a-(Al<sub>2</sub>O<sub>3</sub>)<sub>0.439</sub>(GeO<sub>2</sub>)<sub>0.561</sub> | ML-r²SCAN+rVV10 (remark: a learned potential made the glass) | density: 3.8 g/cm³
a-(SiO<sub>2</sub>)<sub>0.714</sub>(MgO)<sub>0.265</sub>(Al<sub>2</sub>O<sub>3</sub>)<sub>0.02</sub> | ML-r²SCAN+rVV10 (remark: a learned potential made the glass) | density: 2.5 g/cm³
a-Si<sub>17</sub>Te<sub>42</sub>Se<sub>41</sub> | ML-r²SCAN+rVV10 (remark: a learned potential made the glass) | density: 4.5 g/cm³
a-(In<sub>2</sub>O<sub>3</sub>)<sub>0.242</sub>(BaO)<sub>0.447</sub>(MgO)<sub>0.311</sub> | ML-r²SCAN+rVV10 (remark: a learned potential made the glass) | density: 5.5 g/cm³
amorphous Si77N12Ca11 oxynitride with 44% N | ML-r²SCAN+rVV10 (remark: a learned potential made the glass) | density: 2.9 g/cm³
a-Mg<sub>12</sub>Te<sub>88</sub> | ML-r²SCAN+rVV10 (remark: a learned potential made the glass) | density: 5.5 g/cm³
a-Si<sub>0.6</sub>Al<sub>0.32</sub>Zr<sub>0.08</sub>O<sub>1.038</sub>N<sub>0.535</sub> | ML-r²SCAN+rVV10 (remark: a learned potential made the glass) | density: 3.1 g/cm³
a-Sb<sub>8</sub>Te<sub>92</sub> | ML-r²SCAN+rVV10 (remark: a learned potential made the glass) | density: 5.8 g/cm³
a-(SiO<sub>2</sub>)<sub>0.761</sub>(Nb<sub>2</sub>O<sub>5</sub>)<sub>0.136</sub>(PbO)<sub>0.102</sub> | ML-r²SCAN+rVV10 (remark: a learned potential made the glass) | density: 3.2 g/cm³
Ni<sub>50</sub>Au<sub>50</sub> amorphous alloy (at.%) | ML-r²SCAN (remark: a learned potential made the glass) | density: 14.0 g/cm³
a-Cu<sub>29</sub>Al<sub>21</sub>N<sub>50</sub> | ML-r²SCAN (remark: a learned potential made the glass) | density: 4.4 g/cm³
Co<sub>74</sub>Ta<sub>9</sub>P<sub>17</sub> amorphous alloy | ML-r²SCAN (remark: a learned potential made the glass) | density: 9.5 g/cm³
a-(SiO<sub>2</sub>)<sub>0.837</sub>(Al<sub>2</sub>O<sub>3</sub>)<sub>0.14</sub>(Lu<sub>2</sub>O<sub>3</sub>)<sub>0.023</sub> | ML-r²SCAN+rVV10 (remark: a learned potential made the glass) | density: 2.6 g/cm³
a-(ZrO<sub>2</sub>)<sub>0.448</sub>(Y<sub>2</sub>O<sub>3</sub>)<sub>0.212</sub>(MgO)<sub>0.339</sub> | ML-r²SCAN+rVV10 (remark: a learned potential made the glass) | density: 4.9 g/cm³
amorphous Sn46Ge23Se31 | ML-r²SCAN+rVV10 (remark: a learned potential made the glass) | density: 5.5 g/cm³
amorphous Te71P29 oxide | ML-r²SCAN+rVV10 (remark: a learned potential made the glass) | density: 4.9 g/cm³
amorphous W78Hf22 oxide | ML-r²SCAN+rVV10 (remark: a learned potential made the glass) | density: 5.9 g/cm³
a-Hf<sub>0.78</sub>Sc<sub>0.22</sub>O<sub>0.598</sub>N<sub>0.861</sub> | ML-r²SCAN+rVV10 (remark: a learned potential made the glass) | density: 8.9 g/cm³
a-(ZnO)<sub>0.486</sub>(GeO<sub>2</sub>)<sub>0.249</sub>(WO<sub>3</sub>)<sub>0.184</sub>(In<sub>2</sub>O<sub>3</sub>)<sub>0.081</sub> | ML-r²SCAN+rVV10 (remark: a learned potential made the glass) | density: 5.8 g/cm³
a-In<sub>28</sub>Se<sub>34</sub>S<sub>38</sub> | ML-r²SCAN+rVV10 (remark: a learned potential made the glass) | density: 4.5 g/cm³
a-(B<sub>2</sub>O<sub>3</sub>)<sub>0.628</sub>(MgO)<sub>0.281</sub>(SiO<sub>2</sub>)<sub>0.066</sub>(P<sub>2</sub>O<sub>5</sub>)<sub>0.025</sub> | ML-r²SCAN+rVV10 (remark: a learned potential made the glass) | density: 2.1 g/cm³
amorphous Co76B20N4 | ML-r²SCAN (remark: a learned potential made the glass) | density: 8.2 g/cm³
Co<sub>79</sub>Cr<sub>2</sub>B<sub>19</sub> amorphous alloy | ML-r²SCAN (remark: a learned potential made the glass) | density: 8.4 g/cm³
amorphous Hf46Mg28Zr26 oxide | ML-r²SCAN+rVV10 (remark: a learned potential made the glass) | density: 7.1 g/cm³
amorphous indium tin strontium oxide (In0.49Sn0.31Sr0.2O1.555) | ML-r²SCAN+rVV10 (remark: a learned potential made the glass) | density: 6.3 g/cm³
a-(In<sub>2</sub>O<sub>3</sub>)<sub>0.402</sub>(Ga<sub>2</sub>O<sub>3</sub>)<sub>0.308</sub>(HfO<sub>2</sub>)<sub>0.291</sub> | ML-r²SCAN+rVV10 (remark: a learned potential made the glass) | density: 6.8 g/cm³
a-(SiO<sub>2</sub>)<sub>0.71</sub>(Li<sub>2</sub>O)<sub>0.194</sub>(Al<sub>2</sub>O<sub>3</sub>)<sub>0.097</sub> | ML-r²SCAN+rVV10 (remark: a learned potential made the glass) | density: 2.4 g/cm³
amorphous Fe56Co35Ta9 | ML-r²SCAN (remark: a learned potential made the glass) | density: 9.3 g/cm³
amorphous W48Ti31Nb21 oxide | ML-r²SCAN+rVV10 (remark: a learned potential made the glass) | density: 4.8 g/cm³
amorphous Y79La10Mg8B3 oxide | ML-r²SCAN+rVV10 (remark: a learned potential made the glass) | density: 5.1 g/cm³
a-Co<sub>35</sub>Ni<sub>22</sub>B<sub>15</sub>N<sub>28</sub> | ML-r²SCAN (remark: a learned potential made the glass) | density: 6.9 g/cm³
a-Sn<sub>9</sub>Ge<sub>5</sub>As<sub>15</sub>Se<sub>71</sub> | ML-r²SCAN+rVV10 (remark: a learned potential made the glass) | density: 4.5 g/cm³